{"compound": "Li2TiS3", "space_group": "P2_1/m, No. 11", "method": "ML-r2SCAN+SOC", "valence spin splitting coefficient α [eV Å]": 0.0000}
{"compound": "Ag3NiSi2", "space_group": "Pnma, No. 62", "method": "ML-r2SCAN", "interband ε2 (1.25 eV)": 29.7}
{"compound": "interface of In0.5Ga0.5As0.5625P0.4375 with ZnxMg1−xTe (x = 0.875) (substrate: GaAs(001))", "method": "ML-HSE06+SOC", "estimated second layer's gap [eV]": 1.39}
{"compound": "Ba2ScAu2", "space_group": "P4/mbm", "method": "ML-r2SCAN", "unscreened plasma energy of free electrons [eV]": 2.42}